Surrogate-model predictions

compound  symmetry  system  functional  result
ZrO<sub>2</sub> (zirconia)  #14  vacancy-mediated Be diffusion on the Zr sublattice, monoclinic, net charge -6  ML-estimated r²SCAN  migration barrier 2.06 eV
InGaZnO<sub>4</sub> (IGZO)  #10  Al–Zr complex (AlIn–ZrGa), ordered arrangement of the alloy atoms  ML-estimated HSE  E<sub>bind</sub> (neutral pair from neutral constituents, positive means attraction) 0.12 eV